Values estimated by a neural network for materials that may not exist.

When the neutral germanium vacancy in filled skutterudite SrPt4Ge12 (Ge-rich) is calculated with ML-r2SCAN, the formation energy is 1.32 eV.
When the neutral nitrogen vacancy in cubic Sr2NF (space group Fd-3m, no. 227) (N-rich) is calculated with ML-r2SCAN, the formation energy is 2.74 eV.
When the neutral titanium vacancy in orthorhombic Mg3Ti9Fe2B6Pd3 (space group Amm2, no. 38) (Ti-rich) is calculated with ML-r2SCAN, the formation energy is 2.65 eV.
When the neutral oxygen vacancy in orthorhombic YSbO3 (space group Pnma, no. 62) (O-rich) is calculated with ML-HSE06, the formation energy is 4.18 eV.
We ran ML-r2SCAN on the neutral chromium vacancy in hexagonal CrSn (space group P6/mmm, no. 191) (Cr-rich) and found that its formation energy is 0.59 eV.
When the neutral arsenic vacancy in tetragonal TaAs (space group I4_1md, no. 109) (As-rich) is calculated with ML-r2SCAN, the formation energy is 4.49 eV.
When the neutral oxygen vacancy in hexagonal RbLa2C6O6N6Cl (space group P6_3/m, no. 176) (O-rich) is calculated with ML-r2SCAN, the formation energy is 4.67 eV.
We ran ML-r2SCAN on the neutral gold vacancy in orthorhombic Au3ZnGa2 (space group Pmmn, no. 59) (Au-rich) and found that its formation energy is 0.63 eV.
When a neutral O vacancy in NaNO3 (space group Pnma) (O-rich) is calculated with ML-r2SCAN, the formation energy is 1.41 eV.
We ran ML-LDA on the neutral rhodium vacancy in cubic ScRh2Ga (space group Fm-3m, no. 225) (Rh-rich) and found that its formation energy is 1.73 eV.
We ran ML-r2SCAN on a neutral O vacancy in BaYScZrO6 (space group R3) (O-rich) and found that its formation energy is 7.02 eV.
When the neutral phosphorus vacancy in cubic In7AlP8 (space group F-43m, no. 216) (P-rich) is calculated with ML-r2SCAN, the formation energy is 2.97 eV.